Values estimated by a neural network for materials that may not exist (not calculations).

With ML-r2SCAN, we obtain for the Ga_Zn–Zn_Ga double antisite in ZnGaPS (space group R3m, No. 160) (charge: 0) an energy to exchange two nearby atoms of 0.42 eV. With ML-r2SCAN, we obtain for Tl3S4Cl (space group R3m) (remark: without LO-TO splitting) a highest zone-center phonon of 406 cm-1. Calculations on V₄WCo (space group C2/m, No. 12) with ML-r2SCAN yield a bulk modulus of 211 GPa. With ML-r2SCAN, we obtain for a neutral vacant Al site in AlGeS (space group R3̄m, No. 166) (Al-rich chemical potentials) a formation energy of 2.34 eV. Calculations on non-crystalline As₀.₄₅Te₀.₄₃Se₀.₁₂ with ML-r²SCAN+D3 (remark: a learned potential made the glass) yield a formation energy of 0.10 eV/atom. With ML-r2SCAN, we obtain for V₂Co₂GaSb (space group I4̄2d, No. 122) (remark: without LO-TO splitting) a highest zone-center phonon of 314 cm-1. With ML-r2SCAN, we obtain for ZrAsN (space group Cmcm, No. 63) a resistivity at 300 K of 25.0 μΩ cm. With ML-r2SCAN, we obtain for Y6SiN4 (space group Cmcm) a resistivity at 300 K of 66 μΩ cm. Calculations on a dilute Fe solute in Rh (space group Fm-3m) with ML-r2SCAN yield a heat of solution from its element of -0.39 eV. Calculations on the LiSc₄Pt₃(112) surface (space group I4/mmm, No. 139) with ML-r2SCAN yield a surface energy of 1.40 J/m2. Calculations on Sn2InSbS2 (space group Pnma) with ML-HSE06 yield a predicted band gap of 0.76 eV. Calculations on SrZnGaAl2 (space group Imm2) with ML-r2SCAN yield a predicted band gap of 0.00 eV. With ML-r²SCAN+rVV10, we obtain for non-crystalline Si₀.₅₇Ge₀.₃Ca₀.₁₃O₁.₈₇ (remark: a learned potential made the glass) a density of 2.89 g/cm³. With ML-r²SCAN+rVV10, we obtain for Sn₂O₄Se (space group P3̄m1, No. 164) a formation energy of -1.27 eV/atom. With ML-HSE06, we obtain for As-site Si in Cs₈KYZr₃Sb₄As₄ (space group C2, No. 5) (remark: further charges may be stable) a transition level above valence band (0/-1) of 0.61 eV. Calculations on Ca₄Au₂O (space group P312, No. 149) with ML-r²SCAN+rVV10 yield a bulk modulus of 53 GPa.